Estimates, from a fitted model

Columns: ML-estimated refractive index; ML-estimated energy gap [eV]; ML-estimated Young's modulus [gigapascals]; ML-estimated melting point [K]; ML-estimated thermal conductivity k [W/m·K]
Ba$_4$InAs$_4$HSe$_{12}$ is 2.80 1.6 33.8 925 0.489
Pb$_{0.552}$Ca$_{0.0137}$Cd$_{0.2594}$Ba$_{0.175}$F$_2$ [Fm$\bar{3}$m] is 1.68 5.4 61 1042 0.65
Sr$_4$CaSi$_2$N$_6$ is 2.21 3.0 109 1726 1.89
NaBSi$_2$O$_6$ is 1.57 7.6 133 1396 3.32
SrNi2Fe(VO4)3 is 2.12 1.6 125 1445 2.98
BaFe$_2$Ge$_2$O$_8$ is 1.89 2.7 92 1593 3.20
RbRuIO$_6$ is 2.18 1.3 51 954 2.05
CsCuF$_3$ (cesium copper fluoride) is 1.56 3.4 43.5 964 1.28